Predictions of a model fitted to DFT for known or invented materials (not first-principles results)

| Formula | Space group | Method | me* [m0] |
|---|---|---|---|
| Si4Te3WS7 | Amm2 | ML-r2SCAN+rVV10 | 1.5 |
| EuOsH2I4 | P-6m2 | ML-r2SCAN+rVV10 | 1.0 |
| ZrSc₃K₃Te₈ | R3̄m | ML-r2SCAN+rVV10 | 0.7 |
| MnMgCl₆ | C2 | ML-r2SCAN+U+rVV10 | 4 |
| URb₂O₂F₄ | C2/m | ML-r²SCAN | 47 |
| AgK₂Cl₄ | P4/mmm | ML-r2SCAN+rVV10 | 6 |
| CoZn₂Cs₃F₉ | P2₁/m | ML-r2SCAN+U | 21 |
| ReMn₂O₁₅V₃ | P1̄ | ML-r²SCAN | 4 |
| FeSc2TiO5N | P1 | ML-r2SCAN+U | 11 |
| CuLuBaO₃ | Cmcm | ML-r²SCAN | 0.9 |
| SrSeF | C2/m | ML-r2SCAN+rVV10 | 1.3 |
| Th₃Sr₄Rb₄S₁₂ | R3m | ML-r2SCAN+rVV10 | 0.8 |
| RhLiCs₂I₆ | P3̄m1 | ML-r2SCAN+rVV10 | 1.1 |
| C₁₄H₁₃BrN₂Rh₂Pa | P1̄ | ML-r2SCAN+rVV10 | 13 |
| UCu₂Tl₂S₄ | C2/m | ML-r²SCAN | 4 |
| C₂₆H₂₄P₆O₄ | P1̄ | ML-r2SCAN+rVV10 | 5 |